Estimates for ideal, clean interfaces

ML-estimated r2SCAN+rVV10 gives Pm-3m YZn(110) on top of P63mc AlN(11-20) (remark: this method failed a lab check: work of separation) an interface separation energy of 1.88 J/m². ML-estimated r2SCAN+rVV10 predicts that P6/mmm ScB2(10-11) on top of P-1 HfZrO4(110) [baddeleyite (110)] (remark: this method failed a lab check: work of separation) has an interface separation energy of 1.57 J/m². ML-estimated r2SCAN+rVV10 gives Fm-3m TbAs(100) on P213 ZrOS(110) (remark: this method failed a lab check: work of separation) an interface separation energy of 0.96 J/m². ML-estimated r2SCAN+rVV10 predicts that Pm-3m SrHg(100) on top of P4/mbm Hf3Ge2(111) has an interface separation energy of 2.07 J/m².